Estimated by a model fitted to DFT

Compound	Method	Remark	Interfacial work of separation [J/m2]
NaF(100)/Ba3SiO5(001) interface	ML-predicted r²SCAN+rVV10	-	0.39
HfN(100)/NaRhO2(10-14) interface	ML-predicted r²SCAN+rVV10	this method failed a lab check: work of separation	3.36
ZrB2(11-20)/HfTe2(0001) interface	ML-predicted r²SCAN+rVV10	-	1.03
Pm-3m TmTl(111) on Fd-3m Ge(111)	ML-predicted r²SCAN+rVV10	this method failed a lab check: work of separation	2.12
Pmc21 AlInN2(100) [wurtzite (11-20)] on P63mc ZnO(11-20)	ML-predicted r²SCAN+rVV10	-	4.07
VB(010)/NbSe2(0001) interface	ML-predicted r²SCAN+rVV10	-	2.85
I4/mmm ZrH2(101) on P4/nmm LaOCl(001)	ML-predicted r²SCAN+rVV10	this method failed a lab check: work of separation	0.43
Sr2GeSe4(100)/c-BN(110) interface	ML-predicted r²SCAN+rVV10	-	0.4
Pm-3m VRh3(110) on Fm-3m ZrB12(100)	ML-predicted r²SCAN+rVV10	-	4.33
C2/m NbAs2(001) on Im-3m Li(110)	ML-predicted r²SCAN+rVV10	-	2.49
TbTe(100)/W5Si3(100) interface	ML-predicted r²SCAN+rVV10	-	1.78
TaBO4(110)/InVO4(001) interface	ML-predicted r²SCAN+rVV10	-	2.21
Ti3B4(001)/NiSi2(110) interface	ML-predicted r²SCAN+rVV10	-	3.19
VFeSb(110)/MgO(100) interface	ML-predicted r²SCAN+rVV10	-	0.83
tetragonal MoO2(100)/SiS2(100) interface	ML-predicted r²SCAN+rVV10	this method failed a lab check: work of separation	0.21
F-43m ZnTe(110) on Pnma GaO2H(100)	ML-predicted r²SCAN+rVV10	-	0.49
Ir(110)/Sr2ZnN2(110) interface	ML-predicted r²SCAN+rVV10	this method failed a lab check: work of separation	2.37
P213 RhSi(100) on Pm-3m SmRh(110)	ML-predicted r²SCAN+rVV10	-	3.04
Pd2B(110)/Ba2ZnN2(110) interface	ML-predicted r²SCAN+rVV10	this method failed a lab check: work of separation	1.46
Pm-3m TbMg(100) on R-3m Bi(0001)	ML-predicted r²SCAN+rVV10	-	1.83
YPd3(111)/LaB6(111) interface	ML-predicted r²SCAN+rVV10	-	3.28
Ti(0001) on SrO(001) (rock salt structure)	ML-predicted r²SCAN+rVV10	this method failed a lab check: a work of adhesion's change between two substrates	1.54
LaOF(101)/V2O5(001) interface	ML-predicted r²SCAN+rVV10	-	0.41
Zr5Si3(10-10)/WS2(0001) interface	ML-predicted r²SCAN+rVV10	this method failed a lab check: work of separation	1.74
SrSn(111)/FeRh(100) interface	ML-predicted r²SCAN+rVV10	-	2.38
Y(0001) on TiSi2(010) (C54 structure)	ML-predicted r²SCAN+rVV10	this method has passed no lab check, and failed one on pairs that react	3.02
ZrIr3(111)/CaHI(001) interface	ML-predicted r²SCAN+rVV10	this method failed a lab check: work of separation	0.58
TiN(100)/FeNi3(111) interface	ML-predicted r²SCAN+rVV10	-	2.37
HfN(100)/GaAs(110) interface	ML-predicted r²SCAN+rVV10	this method failed a lab check: work of separation	1.53
Fm-3m NdS(100) on P63/mmc YSF(10-10)	ML-predicted r²SCAN+rVV10	this method failed a lab check: work of separation	0.83
Co2AlSi2(0001)/Pt(100) interface	ML-predicted r²SCAN+rVV10	-	4.64
Ir2Si(100)/SnO(001) interface	ML-predicted r²SCAN+rVV10	this method failed a lab check: work of separation	2.08